Compound & Space group & Functional & Density-of-states mass md* for holes [m_0] \\
\hline
PaF₈ & C2/c & ML-r²SCAN+rVV10 & 12.6 \\
Zn₂GaTaO₆ & P2₁/m & ML-r²SCAN+U & 4.1 \\
Ag₃Lu(VO₄)₂ & P4/nmm & ML-DFT-r2SCAN & 7.4 \\
Ba₂HfRuSe₆ & P4mm & ML-DFT-r2SCAN & 1.61 \\
titanium(IV) bromide & C2/c & ML-r²SCAN+rVV10 & 7.2 \\
Sc₆O₅F₈ & P2₁/c & ML-DFT-r2SCAN & 5.6 \\
Lu₈MnCu₃O₁₆ & Cccm & ML-r²SCAN+U & 4.9 \\
K₂SiB₄O₉ & C2 & ML-DFT-r2SCAN & 12.9 \\
YTi2F11 & P-1 & ML-DFT-r2SCAN & 15.4 \\
ZrTe₆I₆ & Pbcm & ML-r²SCAN+rVV10 & 2.74 \\
Cs2PaBr5Cl & I4mm & ML-r²SCAN+rVV10 & 20.8 \\
SrZnSi₂O₆ & C2/c & ML-DFT-r2SCAN & 5.8 \\
HLiMnTe₂ & I-4m2 & ML-DFT-r2SCAN & 1.07 \\
Ca2HfZrO6 & C2/m & ML-r²SCAN+U & 3.13 \\
CaMgAsBr & R-3m & ML-r²SCAN+rVV10 & 2.99 \\
tristrontium tungstate & I4₁/a & ML-DFT-r2SCAN & 13.0 \\